Estimates for ideal, clean interfaces

Cu₃NbSe₄(110) (P4̄3m) grown on Ga₇Te₁₀(011̄2) (R32); surrogate r²SCAN+rVV10; work of separation W_sep 0.6 J/m²
RuAl(111) (Pm3̄m) grown on Ni₂In₃(011̄1) (P3̄m1); surrogate r²SCAN+rVV10; work of separation W_sep 3.3 J/m²
Pnma FeB(001) on Pm-3m KMgF3(110); surrogate r²SCAN+rVV10 (remark: this method failed a lab check: work of separation); work of separation W_sep 0.6 J/m²
Ru(0001) (P6₃/mmc) grown on YPd₃(111) (Pm3̄m); surrogate r²SCAN+rVV10; work of separation W_sep 3.7 J/m²
Co₂MnAl(110) (Fm3̄m) grown on BaSe(100) (Fm3̄m); surrogate r²SCAN+rVV10 (remark: this method failed a lab check: work of separation); work of separation W_sep 0.9 J/m²
RuO₂(101) (P4₂/mnm) grown on NdGa₂(101̄1) (P6/mmm); surrogate r²SCAN+rVV10; work of separation W_sep 3 J/m²
V₃B₄(110) (Immm) grown on ThGe(100) (Fm3̄m); surrogate r²SCAN+rVV10; work of separation W_sep 3 J/m²
P-31c Ti3O(10-11) on C2/m TaAs2(20-1); surrogate r²SCAN+rVV10; work of separation W_sep 3.5 J/m²
PdSi(101) (Pnma) grown on LaH₂(110) (Fm3̄m); surrogate r²SCAN+rVV10; work of separation W_sep 1.7 J/m²
NiB(010) (Cmcm) grown on CdF₂(110) (Fm3̄m); surrogate r²SCAN+rVV10 (remark: this method failed a lab check: work of separation); work of separation W_sep 0.9 J/m²
W(111) (Im3̄m) grown on SrMg(111) (Pm3̄m); surrogate r²SCAN+rVV10; work of separation W_sep 2.7 J/m²
IrO₂(101) (P4₂/mnm) grown on CaGa₄O₇(100) (C2/c); surrogate r²SCAN+rVV10 (remark: this method failed a lab check: work of separation); work of separation W_sep 2.3 J/m²
MoTe₂(0001) (P6₃/mmc) grown on GdVO₄(110) (I4₁/amd); surrogate r²SCAN+rVV10; work of separation W_sep 0.3 J/m²
ZrSi(001) (Cmcm) grown on Er(101̄0) (P6₃/mmc); surrogate r²SCAN+rVV10; work of separation W_sep 2.7 J/m²
Nb₄O₅(101) (P4₂/nmc) grown on AgCuS(100) (Cmcm); surrogate r²SCAN+rVV10 (remark: this method failed a lab check: work of separation); work of separation W_sep 1.8 J/m²
P63/mmc Er(10-10) on Pm-3m CoAl(110); surrogate r²SCAN+rVV10; work of separation W_sep 3.3 J/m²
BaGeF₆(112̄0) (R3̄m) grown on SrMg₂Bi₂(101̄1) (P3̄m1); surrogate r²SCAN+rVV10; work of separation W_sep 0.5 J/m²
P63/mmc Ti3Al(10-10) on C2/m Pt3Si(11-1); surrogate r²SCAN+rVV10; work of separation W_sep 5.2 J/m²
ZrRh₃(100) (Pm3̄m) grown on NbN(101̄0) (P6̄m2); surrogate r²SCAN+rVV10; work of separation W_sep 3.4 J/m²
HfW₂(110) (Fd3̄m) grown on AlP(110) (F4̄3m); surrogate r²SCAN+rVV10 (remark: this method failed a lab check: work of separation); work of separation W_sep 3.6 J/m²
C(100) (Fd3̄m) grown on AuBr(001) (P4₂/ncm); surrogate r²SCAN+rVV10; work of separation W_sep 0.5 J/m²
In(001) (I4/mmm) grown on Nd₂O₂Se(011̄1) (P3̄m1); surrogate r²SCAN+rVV10 (remark: this method failed a lab check: work of separation); work of separation W_sep 0.5 J/m²
LaZn(110) (Pm3̄m) grown on Ge₂ON₂(110) (Cmc2₁); surrogate r²SCAN+rVV10 (remark: this method failed a lab check: work of separation); work of separation W_sep 3.3 J/m²
Sn(100) (I4₁/amd) grown on Li₂S(110) (Fm3̄m); surrogate r²SCAN+rVV10 (remark: this method failed a lab check: work of separation); work of separation W_sep 0.5 J/m²